Estimated by a model fitted to DFT

According to ML-estimated HSE06, the Se-Zn pair (Se$_{O}$–Zn$_{Zr}$) in baddeleyite (zirconium dioxide) has a pairing energy (positive if bound) for Se$_{O}^{2+}$ + Zn$_{Zr}^{2-}$ ⇌ (Se$_{O}$–Zn$_{Zr}$)$^{0}$ of 2.25 eV. At the ML-estimated HSE06 level, the Hf-Mg pair (Hf$_{Si}$–Mg$_{Ge}$) in zincblende SiGe [#216] (ordered alloy) shows a pairing energy (positive if bound) for n-type limit, E$_F$ = E$_c$ of 0.11 eV. According to ML-estimated HSE06, Ca on Ga's site next to P on Ga's site in β-Ga2O3 [C2/m] has a pairing energy (positive if bound) for neutral defects of 3.56 eV. At the estimated HSE06 level, the Sn-Na pair (Sn$_{La}$–Na$_{i}$) in hexagonal lanthana [#164] shows a pairing energy (positive if bound) for Sn$_{La}^{-}$ + Na$_{i}^{+}$ ⇌ (Sn$_{La}$–Na$_{i}$)$^{0}$ of 0.44 eV. At the ML-estimated HSE06 level, N on C's site next to Sn on Si's site in 3C-SiC [F-43m] shows a pairing energy (positive if bound) for N$_{C}^{+}$ + Sn$_{Si}^{0}$ ⇌ (N$_{C}$–Sn$_{Si}$)$^{+}$ of 0.1 eV. According to ML-predicted HSE06, the Si-Fe pair (Si$_{Hf}$–Fe$_{i}$) in monoclinic hafnia [#14] has a pairing energy (positive if bound) for Si$_{Hf}^{0}$ + Fe$_{i}^{2+}$ ⇌ (Si$_{Hf}$–Fe$_{i}$)$^{2+}$ of 1.48 eV. According to estimated HSE06, Al on Ge's site next to interstitial Cl in diamond-cubic Ge [Fd-3m] has a pairing energy (positive if bound) for n-type limit, E$_F$ = E$_c$ of 0.78 eV. According to ML-predicted HSE06, the Sn-Cr pair (Sn$_{Si}$–Cr$_{i}$) in β-silicon nitride has a pairing energy (positive if bound) for Sn$_{Si}^{0}$ + Cr$_{i}^{+}$ ⇌ (Sn$_{Si}$–Cr$_{i}$)$^{+}$ of 0.36 eV. According to estimated HSE06, the Sb-vacancy pair (Sb$_{Y}$–v$_{Y}$) in cubic yttria has a pairing energy (positive if bound) for neutral defects of 4.24 eV. According to ML-estimated HSE06, the Hf-I pair (Hf$_{Ca}$–I$_{F}$) in calcium fluoride [#225] has a pairing energy (positive if bound) for Hf$_{Ca}^{-}$ + I$_{F}^{-}$ ⇌ (Hf$_{Ca}$–I$_{F}$)$^{2-}$ of 1 eV. According to ML-estimated HSE06, the Sr-vacancy pair (Sr$_{Al}$–v$_{N}$) in 2H-aluminum nitride has a pairing energy (positive if bound) for Sr$_{Al}^{0}$ + v$_{N}^{2+}$ ⇌ (Sr$_{Al}$–v$_{N}$)$^{2+}$ of 3.65 eV. According to ML-HSE06, Hf on In's site next to Se on O's site in InGaZnO4 [P2/m] (an ordered alloy) has a pairing energy (positive if bound) for Hf$_{In}^{+}$ + Se$_{O}^{2+}$ ⇌ (Hf$_{In}$–Se$_{O}$)$^{3+}$ of -0.56 eV. According to estimated HSE06, Ga on Zn's site next to interstitial Co in wurtzite ZnO [P63mc] has a pairing energy (positive if bound) for neutral defects of -0.65 eV. According to ML-HSE06, the Cl-Mo pair (Cl$_{N}$–Mo$_{Si}$) in sinoite (disilicon dinitride oxide) has a pairing energy (positive if bound) for Cl$_{N}^{+}$ + Mo$_{Si}^{0}$ ⇌ (Cl$_{N}$–Mo$_{Si}$)$^{+}$ of 1.94 eV. At the surrogate HSE06 level, the Ca-Mg pair (Ca$_{Ga}$–Mg$_{In}$) in CuAu-I ordered GaInAs$_2$ (ordered alloy) shows a pairing energy (positive if bound) for Ca$_{Ga}^{-}$ + Mg$_{In}^{-}$ + h⁺ ⇌ (Ca$_{Ga}$–Mg$_{In}$)$^{-}$ of -0.04 eV. At the ML-predicted HSE06 level, S on C's site next to interstitial Li in C [Fd-3m] shows a pairing energy (positive if bound) for p-type limit, E$_F$ = E$_v$ of -2.17 eV. According to ML-predicted HSE06, Na on In's site next to P on In's site in bixbyite In2O3 [Ia-3] has a pairing energy (positive if bound) for Na$_{In}^{2-}$ + P$_{In}^{2+}$ ⇌ (Na$_{In}$–P$_{In}$)$^{0}$ of 2 eV. According to ML-estimated HSE06, a vacancy of In next to interstitial Na in zinc-blende InP [F-43m] has a pairing energy (positive if bound) for neutral defects of 1.45 eV. According to ML-HSE06, the Li-Si pair (Li$_{Ga}$–Si$_{As}$) in zincblende gallium arsenide [#216] has a pairing energy (positive if bound) for Li$_{Ga}^{0}$ + Si$_{As}^{-}$ ⇌ (Li$_{Ga}$–Si$_{As}$)$^{-}$ of 0.52 eV. According to ML-estimated HSE06, the Cd-Zn pair (Cd$_{Hf}$–Zn$_{Zr}$) in HZO [#7] (ordered alloy) has a pairing energy (positive if bound) for Cd$_{Hf}^{2-}$ + Zn$_{Zr}^{-}$ ⇌ (Cd$_{Hf}$–Zn$_{Zr}$)$^{3-}$ of 0.11 eV. According to ML-predicted HSE06, Hf on Ga's site next to interstitial Fe in wurtzite GaN [P63mc] has a pairing energy (positive if bound) for Hf$_{Ga}^{+}$ + Fe$_{i}^{+}$ ⇌ (Hf$_{Ga}$–Fe$_{i}$)$^{2+}$ of -0.37 eV. At the ML-estimated HSE06 level, a missing O atom neighboring interstitial vanadium in alpha-quartz silica shows a pairing energy (positive if bound) for v$_{O}^{0}$ + vanadium$_{i}^{0}$ ⇌ (v$_{O}$–vanadium$_{i}$)$^{0}$ of 1.23 eV. At the estimated HSE06 level, Sn on Al's site next to interstitial N in α-Al2O3 [R-3c] shows a pairing energy (positive if bound) for Sn$_{Al}^{+}$ + N$_{i}^{-}$ ⇌ (Sn$_{Al}$–N$_{i}$)$^{0}$ of 0.92 eV. At the ML-estimated HSE06 level, Br on Si's site next to Se on Si's site in diamond cubic Si [Fd-3m] shows a pairing energy (positive if bound) for Br$_{Si}^{0}$ + Se$_{Si}^{0}$ ⇌ (Br$_{Si}$–Se$_{Si}$)$^{0}$ of 1.93 eV.